Q: What does ML-r2SCAN+rVV10 give for the (110) surface of KVCl6 [C2/c]?
A: The surface energy per unit area is 0.2 J/m^2.

Q: What does an ML model of a learned potential give for Se₄₅Te₃₂Ga₁₂Sn₁₁ glass?
A: The density ρ is 5.0 g/cm3.

Task: estimate the ML-r2SCAN with hybrid band edges result for the InGaAs₂/a-Ta₀.₇Ge₀.₃O₂.₃₅ interface (remark: a learned potential made the glass; this method failed a lab check).
Answer: conduction-band edge of Ta₀.₇Ge₀.₃O₂.₃₅ above that of InGaAs₂ 2.2 eV

Task: estimate the ML-r2SCAN+rVV10 result for In₃KS₅ (0001) [#155] (from the bulk band edges).
Answer: IP 4.6 eV

Q: What does ML-r2SCAN+rVV10 with HSE06 band edges give for Rh(100)/monolayer PdS₂ (remark: this method failed a lab check)?
A: The n-type SBH is 0.8 eV.

Q: What does ML-r2SCAN with HSE06's shift give for Te₄₀Se₃₉Sb₂₁ glass (remark: a learned potential made the glass; this method failed a lab check)?
A: The predicted Tauc optical gap is 0.7 eV.

Task: estimate the ML-r²SCAN result for ordered Zn₀.₅Cd₀.₅Se (010) [#33].
Answer: IP 6.0 eV

Task: estimate the ML model of a dielectric-dependent hybrid + SOC result for the YLuO₃/PbSnO₃ heterojunction grown on PbHfO₃(001) (remark: this method failed a lab check).
Answer: conduction-band edge of PbSnO₃ above that of YLuO₃ -3.1 eV

Task: estimate the ML-HSE06 result for N_O in CuSr₂O₂Br [#166] (remark: further charges may be stable).
Answer: acceptor ionization energy (-/0) 2.3 eV

Q: What does ML-r2SCAN+rVV10 with HSE06 band edges give for AuIn₂(111)/monolayer MoTe₂ (remark: this method failed a lab check)?
A: The n-type SBH is 0.5 eV.

Q: What does ML-r2SCAN+rVV10 give for Ga₂O₃-B₂O₃-SnO₂-In₂O₃ glass (33.3 mol% SnO₂, 18.3 mol% B₂O₃ and 13.3 mol% In₂O₃, balance Ga₂O₃) (remark: a learned potential made the glass)?
A: The formation energy E_f is -2.0 eV/atom.

Q: What does ML-r²SCAN give for the (110) surface of Y2Ni2Sn [Cmmm]?
A: The vacuum work function is 3.4 eV.